Within ML-hybrid DFT (HSE06), a (010) slab of lanthanum rhodium oxide (La3RhO7) (space group Cmcm, orthorhombic) (from the bulk band edges) is found to have a VBM depth below vacuum of 5.49 eV. Within ML-DFT (r2SCAN), a (100) slab of lithium yttrium tungstate (space group P2/c, monoclinic) (from the bulk band edges) is found to have a VBM depth below vacuum of 7.38 eV. The (110) surface of Cs2PtBi2 (space group Cmcm) (from the bulk band edges) was studied in ML-r2SCAN+rVV10, where its VBM depth below vacuum equals 2.48 eV. A (101) slab of LuGeO3 (space group Pnma, orthorhombic) (from the bulk band edges) was studied in ML-r2SCAN+U, where its VBM depth below vacuum equals 5.49 eV. Within ML-hybrid DFT (HSE06), a (110) slab of sodium cobalt manganese oxide (NaCoMnO4) (space group Pmmn, orthorhombic) (from the bulk band edges) is found to have a VBM depth below vacuum of 6.50 eV. A (100) slab of Ba4GeTe2 (space group Pbam, orthorhombic) (from the bulk band edges) was studied in ML-hybrid DFT (HSE06), where its VBM depth below vacuum equals 2.63 eV. A (001) slab of Cd3Si2AgHO8 (space group Pnma, orthorhombic) (from the bulk band edges) was studied in ML-DFT (r2SCAN), where its VBM depth below vacuum equals 6.00 eV. A (0001) slab of Ba4Pt2HfTiO12 (space group P-3m1, trigonal) (from the bulk band edges) was studied in ML-r2SCAN+rVV10, where its VBM depth below vacuum equals 4.37 eV. A (001) slab of cesium rubidium iodide (Cs4RbI5) (space group Immm, orthorhombic) (from the bulk band edges) was studied in ML-hybrid DFT (HSE06), where its VBM depth below vacuum equals 5.78 eV. Within ML-DFT (r2SCAN), the (001) surface of AgNiCr2O8·2H2O (space group P-1) (from the bulk band edges) is found to have a VBM depth below vacuum of 6.72 eV. Within ML-DFT (r2SCAN), the (110) surface of Sr28TeSe20S6 (space group P-1) (from the bulk band edges) is found to have a VBM depth below vacuum of 3.62 eV. A (100) slab of BeN6O14 (space group Fdd2, orthorhombic) (from the bulk band edges) was studied in ML-hybrid DFT (HSE06), where its VBM depth below vacuum equals 8.82 eV. Within ML-DFT (r2SCAN), a (10-1) slab of gallium tin oxide (Ga2Sn2O7) (space group P21/c, monoclinic) (from the bulk band edges) is found to have a VBM depth below vacuum of 7.96 eV. Within ML-DFT (r2SCAN), a (100) slab of potassium sodium palladium telluride (KNaPdTe2) (space group Cmc21, orthorhombic) (from the bulk band edges) is found to have a VBM depth below vacuum of 4.50 eV. Within ML-r2SCAN+rVV10, a (010) slab of cesium cobalt sulfide (Cs2CoS2) (space group Ibam, orthorhombic) (from the bulk band edges) is found to have a VBM depth below vacuum of 2.64 eV. Within ML-DFT (r2SCAN), a (11-23) slab of RbHgPO4 (space group R-3c, rhombohedral) (from the bulk band edges) is found to have a VBM depth below vacuum of 6.35 eV. Within ML-DFT (r2SCAN), a (01-14) slab of rubidium hexafluorostannate (space group P-3m1, trigonal) (from the bulk band edges) is found to have a VBM depth below vacuum of 9.52 eV. Within ML-hybrid DFT (HSE06), a (100) slab of beryllium tungsten oxide (Be4WO7) (space group F-43m, cubic) (from the bulk band edges) is found to have a VBM depth below vacuum of 8.41 eV. Within ML-hybrid DFT (HSE06), the (011) surface of CoC4N6 (space group Pnnm) (from the bulk band edges) is found to have a VBM depth below vacuum of 7.78 eV. Within ML-DFT (r2SCAN), a (010) slab of strontium arsenide (space group Cmcm, orthorhombic) (from the bulk band edges) is found to have a VBM depth below vacuum of 3.08 eV. A (10-10) slab of bismuth indate (space group P63/mmc, hexagonal) (from the bulk band edges) was studied in ML-hybrid DFT (HSE06), where its VBM depth below vacuum equals 5.91 eV. The (102) surface of MgZrMo3O12 (space group Pna21) (from the bulk band edges) was studied in ML-DFT (r2SCAN), where its VBM depth below vacuum equals 9.17 eV. The (10-10) surface of Al2HfSe5 (space group P31) (from the bulk band edges) was studied in ML-DFT (r2SCAN), where its VBM depth below vacuum equals 5.89 eV. A (11-20) slab of yttrium indium gallium nitride (Y2In3Ga3N8) (space group P31m, trigonal) (from the bulk band edges) was studied in ML-hybrid DFT (HSE06), where its VBM depth below vacuum equals 4.90 eV.